Estimates for ideal, clean interfaces

When I4/mmm MoSi2(001) on F-43m LiZnN(100) is calculated with estimated r²SCAN+rVV10 (remark: this method failed a lab check: work of separation), the work of separation per unit area is 1.64 J/m2.
We ran estimated r²SCAN+rVV10 on HfSiO4(110) covered by NiS(10-11) (remark: this method failed a lab check: work of separation) and found that its work of separation per unit area is 0.95 J/m2.
We ran estimated r²SCAN+rVV10 on Ga4GeO8(20-1) covered by Pd3S(111) (remark: this method failed a lab check: work of separation) and found that its work of separation per unit area is 0.93 J/m2.
We ran estimated r²SCAN+rVV10 on HoMg(100) covered by CrB4(101) and found that its work of separation per unit area is 3.85 J/m2.
We ran estimated r²SCAN+rVV10 on Ir2P(111) covered by VH2(111) and found that its work of separation per unit area is 2.82 J/m2.
We ran estimated r²SCAN+rVV10 on monoclinic MoO2(010) covered by TbAs(100) and found that its work of separation per unit area is 1.18 J/m2.
When SiC(110) (F-43m) covered by Sn(110) is calculated with estimated r²SCAN+rVV10 (remark: this method failed a lab check: work of separation), the work of separation per unit area is 2.14 J/m2.
When Pmmn CuTe(001) on Pm-3m LaMg(110) is calculated with estimated r²SCAN+rVV10, the work of separation per unit area is 1.74 J/m2.
When NiSi2(110) covered by Al(100) is calculated with estimated r²SCAN+rVV10, the work of separation per unit area is 1.81 J/m2.
We ran estimated r²SCAN+rVV10 on Im-3 CoSb3(110) on F-43m BN(110) and found that its work of separation per unit area is 0.92 J/m2.
We ran estimated r²SCAN+rVV10 on Fm-3m ZrC(100) on P41212 Ti5Si4(001) and found that its work of separation per unit area is 3.14 J/m2.
We ran estimated r²SCAN+rVV10 on Nb2GaC(0001) covered by VP(10-10) and found that its work of separation per unit area is 3.98 J/m2.
When ZrOS(100) covered by Ba2ZnO3(001) is calculated with estimated r²SCAN+rVV10, the work of separation per unit area is 1.98 J/m2.
We ran estimated r²SCAN+rVV10 on NiAl(110) covered by Pt5Se4(001) and found that its work of separation per unit area is 1.82 J/m2.
We ran estimated r²SCAN+rVV10 on CsAu(110) covered by Ti5Si3(10-10) (remark: this method failed a lab check: work of separation) and found that its work of separation per unit area is 1.51 J/m2.
We ran estimated r²SCAN+rVV10 on P63/mmc AuSn(0001) on Pnma Ca3SiO(110) (remark: this method failed a lab check: work of separation) and found that its work of separation per unit area is 1.94 J/m2.